Surrogate-model predictions

## Pnma Ni2Si(001) on Fd-3m ZnAl2S4(110)
ML-estimated r2SCAN+rVV10 results
remark: this method failed a lab check: work of separation
work of separation: 1.37 J/m2

## tetragonal pentaniobium trisilicide (101)/M'-GdTaO4(001) interface
ML-estimated r2SCAN+rVV10 results
remark: this method failed a lab check: work of separation
work of separation: 1.83 J/m2

## trigonal hafnium disulfide (0001)/monoclinic PrCuS2(001) interface
ML-estimated r2SCAN+rVV10 results
work of separation: 0.32 J/m2

## orthorhombic chrome carbide (101)/bcc sodium(100) interface
ML-estimated r2SCAN+rVV10 results
work of separation: 1.22 J/m2

## A15 Nb3Te(100)/cubic iron rhodium (100) interface
ML-estimated r2SCAN+rVV10 results
work of separation: 4.02 J/m2

## P6/mmm ScB2(10-11) on R-3c GaF3(10-14)
ML-estimated r2SCAN+rVV10 results
remark: this method failed a lab check: work of separation
work of separation: 2.32 J/m2

## tetragonal Ti4O5(101)/perovskite Ti3AlC(100) interface
ML-estimated r2SCAN+rVV10 results
work of separation: 3.36 J/m2

## cubic LaMg(100)/tetragonal Hf3Ge2(111) interface
ML-estimated r2SCAN+rVV10 results
work of separation: 2.36 J/m2